Calculated results with some random noise added

wurtzite GaN, complex of substitutional phosphorus on the nitrogen sublattice and a F_i interstitial by approximate HSE06 (remark: F_i can rearrange into a lower defect) → binding energy evaluated at the valence band's top 2.89 eV
HfO2 (Pca21), carbon substituting for oxygen next to tantalum replacing a hafnium atom by approximate HSE06 (remark: the host may rearrange around C_O–Ta_Hf(+5)) → (+5/+3) level measured from the valence band maximum 2.33 eV
monoclinic Ga2O3, Ga_i interstitial by approximate HSE06 → +3/+1 ionization level above the VBM 3.8 eV
bixbyite In2O3, Sn_In-O_i complex by approximate HSE06 → transition level below conduction band (+1/-1) 0.39 eV
HfZrO4 (Pc), O_i defect with F at a site normally held by O as its nearest neighbour, an ordered alloy by approximate HSE06 (remark: F_O–O_i(-1) has rearranged away from the named sites) → binding energy (positive if they attract) (F_O(+1) + O_i(-2) → F_O–O_i(-1)) 0.88 eV
Ge, vacancy-mediated N_Ge (V_Ge partner) carrying total charge -1, diamond-cubic by approximate r2SCAN (remark: At the lowest form or the saddle a carrier is only weakly bound, and spreads over much of the supercell) → rate-limiting migration barrier (in all three dimensions) 2.14 eV
4H-SiC, extra H atom between lattice sites with S occupying one C site as its nearest neighbour by approximate HSE06 (remark: S_C–H_i(+3) is lower with its parts further apart) → E(+3/+1) − E_VBM 1.02 eV
wurtzite AlN, C_N-Ga_Al complex by approximate HSE06 → (0/-1) level measured from the valence band maximum 1.2 eV
m-ZrO2, Ta-on-Zr substitution with the V_Zr defect as its nearest neighbour by approximate HSE06 (remark: v_Zr can rearrange into a lower defect) → energy lowering upon pairing, Ta_Zr(+1) + v_Zr(-4) → Ta_Zr–v_Zr(-3) 1.14 eV
BN (F-43m), complex of substitutional C on the B site and a vacancy on the N sublattice at nearest-neighbour separation by approximate HSE06 (remark: C_B–v_N can rearrange into a lower defect; v_N can rearrange into a lower defect) → charge-conserving binding energy for C_B(+1) + v_N(0) → C_B–v_N(+1) 1.46 eV
zinc-blende GaAs, Mg on Ga's site next to Mg on Ga's site by approximate HSE06 → neutral binding energy 0 eV
fluorite CaF2, substitutional Y on the Ca site in the first coordination shell of the H interstitial by approximate HSE06 (remark: the host may rearrange around Y_Ca–H_i(-1)) → location of ε(0/-1) above the valence band edge 8.92 eV
diamond, Mg on the C sublattice and the O-on-C substitution side by side by approximate HSE06 → 0/-1 thermodynamic level (from VBM) 2.43 eV
wurtzite ZnO, Li at an interstitial site and Ag at a site normally held by Zn on neighbouring sites by approximate HSE06 → neutral complex dissociation energy 2.23 eV
ZrSiO4 (I41/amd), complex of P replacing a Si atom and P in place of one Si atom by approximate HSE06 → ε(+2/0) measured down from the conduction band edge 1.38 eV
rock-salt TiN, Ti-site Ni with an adjacent Ti vacancy by approximate r2SCAN → rate-limiting migration barrier (in all three dimensions) 2.77 eV
quartz (SiO2) (P3221), nearest-neighbor pair of Zr in place of one Si atom and As substituting for Si by approximate HSE06 → defect-pair binding energy for As_Si(+1) + Zr_Si(0) → As_Si–Zr_Si(+1) 0.42 eV
α-Al2O3, Ti-on-Al substitution next to the Y_Al substitutional defect by approximate HSE06 → binding energy of the complex formed via Ti_Al(-1) + Y_Al(0) → Ti_Al–Y_Al(-1) 0.38 eV
crystalline InGaZnO4, with Ga and Zn ordered in rows, complex of aluminum substituting for gallium and hafnium on the indium site by approximate HSE06 → binding energy (positive if they attract) (Fermi level at mid-gap) -0.22 eV
β-Si3N4 (P63/m), 1NN complex of the N monovacancy with the H_i defect by approximate HSE06 → binding energy of the -3 complex 0.46 eV
cubic Y2O3 (Ia-3), single Al atom replacing Y and Al substituting for Y on neighbouring sites by approximate HSE06 (remark: the host may rearrange around Al_Y–Al_Y(+2)) → defect-pair binding energy for Al_Y(+1) + Al_Y(+1) → Al_Y–Al_Y(+2) 0.86 eV
SnO (P4/nmm), W migration by the interstitial mechanism, tetragonal, charge +3, unpaired electrons: 1 by approximate r2SCAN (remark: r2SCAN's barrier changed by +0.41 eV from the smaller supercell to the larger, so it may not be converged in the cell's size) → diffusion barrier (within the (0 0 1) plane) 2.12 eV
zinc-blende BAs, V_As defect and a vacancy left by a missing B atom on neighbouring sites by approximate HSE06 (remark: v_As–v_B(-2) can rearrange into a lower defect; v_As–v_B can rearrange into a lower defect; v_As(-1) can rearrange into a lower defect) → energy gain upon v_As(-1) + v_B(-1) → v_As–v_B(-2) 2.59 eV
Si, As interstitial carrying total charge +1, diamond-cubic by approximate r2SCAN (remark: In r2SCAN a form with the displaced host atom further from the guest, or the host further rearranged, lies up to 0.1 eV below the lowest compact form) → diffusion barrier (in all three dimensions) 0.14 eV
BeO (P63mc), Be-site Na with an adjacent Be vacancy with charge -3, wurtzite by approximate r2SCAN (remark: The guest and the vacancy have formal charges of one sign, so they may repel, and be kept together only by the definition) → migration enthalpy (within the (0 0 1) plane) 2.22 eV
cubic Sc2O3 (Ia-3), Zr replacing a Sc atom beside N on the O site by approximate HSE06 (remark: N_O–Zr_Sc(+5) has rearranged away from the named sites; N_O–Zr_Sc(+5) may not be converged) → complex binding energy, N_O(+4) + Zr_Sc(+1) → N_O–Zr_Sc(+5) -0.95 eV